Estimates for ideal, clean interfaces

Crystal  Theory  Remark  Work of separation (WoS) [J m-2]
P63/m Nb3Se4(10-10) on P63mc ZnO(10-10)  surrogate r2SCAN+rVV10  this method failed a lab check: work of separation  1.25
PdTe(10-11)/Rb2HgO2(001)  surrogate r2SCAN+rVV10  this method failed a lab check: work of separation  0.3